Estimated by a model fitted to DFT

| compound | space group | case | functional | result |
|---|---|---|---|---|
| anatase TiO2 | I4_1/amd, #141 | pair made of an Y-for-Ti substitution and a Mn-for-Ti substitution | ML-predicted HSE | complex binding energy (Mn(Ti)^{•} + Y(Ti)′ ⇌ (Mn(Ti)–Y(Ti))^{×}, energy released on pairing) 0.14 eV |
| rutile SnO2 | P4_2/mnm, #136 | pair made of N at an interstitial site and an Y-for-Sn substitution | ML-predicted HSE | complex binding energy (Y(Sn)′ + N(i)^{•} ⇌ (Y(Sn)–N(i))^{×}, energy released on pairing) 1.01 eV |
| AlAs | - | pair made of a F-for-As substitution and a Ca-for-Al substitution | surrogate HSE | complex binding energy (Ca(Al)′ + F(As)^{×} ⇌ (Ca(Al)–F(As))′, energy released on pairing) 1.41 eV |
| rutile GeO2 | - | pair made of a C-for-O substitution and an As-for-Ge substitution | ML-HSE | complex binding energy (neutral defects, energy released on pairing) 2.73 eV |
| Si | - | pair made of Na at an interstitial site and Fe at an interstitial site | surrogate HSE | complex binding energy (Fe(i)^{•} + Na(i)^{•} ⇌ (Fe(i)–Na(i))^{••}, energy released on pairing) -0.25 eV |
| A-La2O3 | - | pair made of Cu at an interstitial site and a Si-for-O substitution | ML-estimated HSE | complex binding energy (Si(O)′′ + Cu(i)^{•} ⇌ (Si(O)–Cu(i))′, energy released on pairing) 1.32 eV |
| ZnGaInO4 | P2/m, #10 | pair made of a W-for-Ga substitution and a Fe-for-In substitution, ordered alloy structure | ML-HSE | complex binding energy (Fe(In)^{×} + W(Ga)^{•••} ⇌ (Fe(In)–W(Ga))^{•••}, energy released on pairing) 0 eV |
| theta-Al2O3 | C2/m, #12 | pair made of a Re-for-Al substitution and a Hf-for-Al substitution | ML-predicted HSE | complex binding energy (Hf(Al)^{×} + Re(Al)′ ⇌ (Hf(Al)–Re(Al))′, energy released on pairing) 1.09 eV |
| bixbyite In2O3 | - | pair made of a Cd-for-In substitution and a Ca-for-In substitution | surrogate HSE | complex binding energy (neutral defects, energy released on pairing) 0.8 eV |
| zinc-blende SiGe | - | pair made of a Pt-for-Ge substitution and a B-for-Si substitution, ordered alloy structure | surrogate HSE | complex binding energy (B(Si)′ + Pt(Ge)^{•} ⇌ (B(Si)–Pt(Ge))^{×}, energy released on pairing) 0.47 eV |
| ferroelectric orthorhombic HfO2 | - | pair made of a P-for-Hf substitution and a Ca-for-Hf substitution | surrogate HSE | complex binding energy (neutral defects, energy released on pairing) 4.06 eV |
| molybdenite (MoS2) | P6_3/mmc, #194 | pair made of an Y-for-Mo substitution and a Sc-for-Mo substitution | surrogate HSE | complex binding energy (p-type limit, EF = Ev, energy released on pairing) 0.23 eV |